Properties predicted by machine learning for known or invented materials (not calculations):

## Hf5Li2 (C2/c)
ML-r²SCAN results
interband ε2 (3 eV): 14

## Si10H11CaNO8 (P-1, no. 2)
ML-r2SCAN with spin–orbit coupling results
conduction spin splitting coefficient α: 0.000 eV Å